Machine-learning estimates, not calculations

Compound, Space group, System, Method, Remark, Result
4H-SiC, P6_3mc, C–F complex (C(i)–F(C)), estimated HSE06, shallow levels aren't counted, transition level ε(0/-) measured from the VBM 2.63 eV
diamond cubic Si, Fd-3m, Be on Si's site next to In on Si's site, ML-predicted HSE06, shallow levels aren't counted, transition level ε(-/2-) measured from the VBM 0.58 eV
wurtzite AlN, P63mc, Ca on Al's site next to Cl on N's site, estimated HSE06, shallow levels aren't counted, transition level ε(2+/+) measured from the VBM 0.21 eV
β-Ga2O3, C2/m, Nb on Ga's site next to interstitial Cl, estimated HSE06, shallow levels aren't counted, transition level ε(2+/+) measured from the VBM 2.4 eV
ferroelectric orthorhombic HfO2, -, K–Ag complex (K(i)–Ag(Hf)), ML-estimated HSE06, shallow levels aren't counted, transition level ε(+/0) measured from the VBM 0.66 eV